{"formula": "Sc9InAgRh7", "sg": "Fm-3m, no. 225", "xc": "ML-r²SCAN", "lowest plasmon energy [eV]": 11.7}
{"formula": "Ba2UIrO6", "sg": "I4/m, no. 87", "xc": "ML-r²SCAN+U", "splitting between the top valence band and the next same-spin band [eV]": 0.051}
{"formula": "In2Te2S", "sg": "I41md", "xc": "ML-r²SCAN+rVV10 and r²SCAN", "h⁺ polaron eff. mass [mₑ]": 0.83}
{"formula": "CaEu3V4O12", "sg": "P-1, no. 2", "xc": "ML-r²SCAN+U", "33 component of the elastic stiffness tensor in Voigt notation [GPa]": 318}
{"formula": "AgCd2InS4", "sg": "I-42m, no. 121", "xc": "ML-r²SCAN", "optical polarizability [Å³ per formula unit]": 29.4}
{"formula": "ScRh2P2", "sg": "I4/mmm, no. 139", "xc": "ML-r²SCAN", "66 component of the elastic stiffness tensor in Voigt notation [GPa]": 102.5}
{"formula": "CaV2Ni2W4O18", "sg": "P-31m, no. 162", "xc": "ML-r²SCAN+U+rVV10", "predicted E_g (direct) [eV]": 1.37}
{"formula": "Ba2BiSbS5", "sg": "Cmc2_1, no. 36", "xc": "ML-r²SCAN+rVV10 shifted to the HSE06 gap", "direct-transition absorption onset at α = 10 × 10⁴ cm⁻¹ [eV]": 2.17}
{"formula": "Mg6Be2Si2Te9Se3", "sg": "Cc, no. 9", "xc": "ML-r²SCAN+rVV10", "E_coh per atom [eV atom⁻¹]": 3.45}
{"formula": "MgGeF6", "sg": "R-3, no. 148", "case": "at T = 300 K", "xc": "ML-r²SCAN+U", "thermal diffusivity due to phonons [mm²/s]": 2.76}
{"formula": "PbScCuO3", "sg": "Pnma, no. 62", "xc": "ML-r²SCAN", "universal anisotropy index (5G_V/G_R + K_V/K_R − 6)": 1.42}
{"formula": "CeNiSi", "sg": "P4/nmm, no. 129", "xc": "ML-r²SCAN+rVV10", "largest atomic magnetic moment [μB]": 0.75}
{"formula": "HfPd6Mn5", "sg": "Immm, no. 71", "xc": "ML-r²SCAN", "imaginary part of the interband dielectric function at 0.5 eV": 41.6}
{"formula": "Fm-3m Au(110) on R-3m KNdTe2(10-14)", "xc": "ML-r²SCAN+rVV10 with HSE06 band edges", "remark": "this method failed a lab check; 4f levels left out", "p-SBH [eV]": 0.95}
{"formula": "Si7ZrO16", "sg": "P-1", "case": "Al on Zr's site", "xc": "ML-DD-RSH-CAM", "remark": "further charges may be stable", "donor level (0/+) below E_c [eV]": 6.81}
{"formula": "AcBTeO6", "sg": "P312, no. 149", "xc": "ML-r²SCAN+U", "12 component of the elastic stiffness tensor in Voigt notation [GPa]": 118}